Machine-learning estimates, not calculations

Compound; Space group; System; Method; Remark; Result
wurtzite AlN; -; Fe-on-Al substitution adjacent to substitutional As on the N site; estimated HSE06; shallow levels aren't counted; location of ε(+4/+3) above the valence band edge 0.09 eV
2H-WSe2; P63/mmc; C_Se substitutional defect and the Mg-on-W substitution on neighbouring sites; estimated HSE06; shallow levels aren't counted; transition level above valence band (0/-1) 0.59 eV
CaF2; Fm-3m; nearest-neighbour configuration of C substituting for Ca and B substituting for Ca; estimated HSE06; shallow levels aren't counted; transition level above valence band (+3/+1) 4.51 eV
InGaZnO4; P2/m; extra O atom between lattice sites in the first coordination shell of the Ti-on-Ga substitution, an ordered alloy; ML-estimated HSE06; shallow levels aren't counted; +1/-1 ionization level above the VBM 2.19 eV
rhombohedral LaAlO3; -; Ca_La substitutional defect with a single C interstitial as its nearest neighbour; ML-HSE06; shallow levels aren't counted; ε(-1/-2) above the valence band maximum 4.15 eV
zinc-blende ZnSe; -; nearest-neighbour configuration of a vacancy on the Se sublattice and a single W atom replacing Zn; ML-HSE06; shallow levels aren't counted; +2/+1 charge-state transition energy above the VBM 1 eV
HfZrO4; Pc; Mn-on-Zr substitution with a single Zn atom replacing Hf as its nearest neighbour, an ordered alloy; estimated HSE06; shallow levels aren't counted; position of the +1/0 level above the VBM 1.01 eV
zinc-blende GaAs; F-43m; Sr on Ga's site next to a vacancy of Ga; surrogate HSE06; shallow levels aren't counted; energy of the 0/-1 transition above the valence band top 0.51 eV
bixbyite Sc2O3; -; complex of Ga at a site normally held by Sc and an interstitial F atom at nearest-neighbour separation; surrogate HSE06; shallow levels aren't counted; transition level above valence band (0/-1) 1.38 eV
monoclinic ZrO2; -; B on Zr's site next to Sc on Zr's site; ML-estimated HSE06; shallow levels aren't counted; energy of the 0/-2 transition above the valence band top 1.34 eV
4H-SiC; -; nearest-neighbor pair of a Fe atom at an interstitial site and Ge on the Si site; ML-predicted HSE06; shallow levels aren't counted; ε(+1/0) above the valence band maximum 2.06 eV
monoclinic HfO2; -; La on Hf's site next to interstitial Cr; surrogate HSE06; shallow levels aren't counted; location of ε(0/-1) above the valence band edge 4 eV
diamond cubic Si; -; substitutional Pt on the Si site as a nearest neighbour of Mn at an interstitial site; estimated HSE06; shallow levels aren't counted; +2/+1 thermodynamic level (from VBM) 0.04 eV
zinc-blende InP; F-43m; vacancy left by a missing P atom next to one N atom in an interstitial position; surrogate HSE06; shallow levels aren't counted; ε(+2/+1) − E_V 0.4 eV
zircon-type HfSiO4; -; Ag_Si-Sr_Si complex; ML-predicted HSE06; shallow levels aren't counted; transition level above valence band (0/-1) 1.36 eV
anatase TiO2; -; C_O substitutional defect with a single Cr interstitial as its nearest neighbour; ML-predicted HSE06; shallow levels aren't counted; ε(+5/+4) referenced to the valence band edge 2.61 eV
zinc-blende GaP; -; Ba on Ga's site next to In on Ga's site; ML-estimated HSE06; shallow levels aren't counted; 0/-1 thermodynamic level (from VBM) 0.56 eV
α-quartz SiO2; -; I on O's site next to P on Si's site; ML-estimated HSE06; shallow levels aren't counted; thermodynamic +2/0 level above the valence band 3.94 eV
germanium; -; complex of S at a Ge site and Te in place of one Ge atom; surrogate HSE06; shallow levels aren't counted; E(+2/0) − E_VBM 0.65 eV
rutile SnO2; -; one Te atom in place of a host O atom with Re substituting for Sn as its nearest neighbour; ML-predicted HSE06; shallow levels aren't counted; transition level above valence band (+2/+1) 2.18 eV
corundum (Al2O3); -; complex of one Ta atom in place of a host Al atom and an extra Cu atom between lattice sites at nearest-neighbour separation; estimated HSE06; shallow levels aren't counted; +4/+3 level relative to the VBM 1.89 eV
C; Fd-3m; complex of substitutional O on the C sublattice and a Ni interstitial; ML-estimated HSE06; shallow levels aren't counted; thermodynamic charge transition level (0/-1) from the valence band 3.43 eV
zincite (ZnO); -; complex of the zinc vacancy and a C_i interstitial; ML-predicted HSE06; shallow levels aren't counted; transition level for 0/-1 relative to the VBM 2.46 eV
β-Si3N4; P63/m; substitutional Sc on the Si sublattice paired with a vacancy on the Si site; ML-predicted HSE06; shallow levels aren't counted; transition level for 0/-1 relative to the VBM 1.25 eV
C-type Y2O3; -; As_Y-P_Y pair; ML-HSE06; shallow levels aren't counted; ε(+4/+2) above the valence band maximum 2.23 eV
BN; F-43m; Ge on B's site next to interstitial vanadium (V, which isn't a vacancy); ML-predicted HSE06 hybrid DFT; shallow levels aren't counted; transition level above valence band (+3/+2) 2.04 eV
zinc-blende ZnS; -; Ga_Zn substitution next to oxygen at a sulfur site; ML-HSE06; shallow levels aren't counted; transition level for +1/-1 relative to the VBM 2.9 eV
wurtzite GaN; P63mc; complex of Sr occupying one Ga site and one Mg atom in place of a host Ga atom at nearest-neighbour separation; ML-HSE06; shallow levels aren't counted; thermodynamic 0/-1 level above the valence band 0.68 eV
β-Ga2O3; C2/m; Sc on Ga's site next to a vacancy of Ga; ML-predicted HSE06; shallow levels aren't counted; (-1/-2) level measured from the valence band maximum 2 eV
cuprite (Cu2O); -; single Nb atom replacing Cu next to one Cl atom in place of a host O atom; surrogate HSE06; shallow levels aren't counted; +1/0 charge-state transition energy above the VBM 1.47 eV
ZnTe; F-43m; complex of Ge replacing a Zn atom and Sc substituting for Zn; ML-predicted HSE06; shallow levels aren't counted; transition level above valence band (+1/-1) 2.02 eV
hexagonal La2O3; -; Cl on O's site next to N on O's site; ML-HSE06; shallow levels aren't counted; transition level above valence band (0/-1) 5.07 eV